# Approximate values from a learned model for materials that may not exist

With ML-HSE06, we obtain for a Co substitutional on La in La₄C₃ [I-43d] (remark: further charges may be stable) a transition level ε(−1/0) measured from the VBM of 0.21 eV. Calculations on Ag on Hg's site in Ag2HgSnS4 [I-4] with ML-HSE06 (remark: further charges may be stable) yield a transition level ε(−1/0) measured from the VBM of 0.15 eV. Calculations on a Mg substitutional on Na in Na₂CuPO₄ [P1] with an ML model of the study of a defect (r²SCAN, against HSE06's band edges) (remark: further charges may be stable) yield an energy of formation of the defect with the Fermi energy at the gap centre, in the growth limit that favours it of 1.85 eV. With ML-r2SCAN, we obtain for BaPt₂Sn₂ [I4/mmm] a direction-averaged coefficient of linear thermal expansion (CLTE) at room temperature of 14.0 ×10⁻⁶ K⁻¹. Calculations on a-As₉₁Sb₉ with ML-r²SCAN+rVV10 (remark: a learned potential made the glass) yield an energy of formation from the elements of 0.11 eV per atom. Calculations on a (001) slab of Ba₂CdNpO₆ [P2₁/c] (from the bulk band edges) with ML-HSE06 yield a VBM depth below vacuum of 4.67 eV. Calculations on Pt diffusion via vacancies in CuPtSbS₃ [P2₁2₁2₁] (ion charge: 2, path: the easiest) with ML-HSE06 on a learned potential's paths yield a diffusion barrier of 1.57 eV. With ML-HSE06, we obtain for Tc2S5F4 [P21/c] an estimated band gap Eg of 2.53 eV.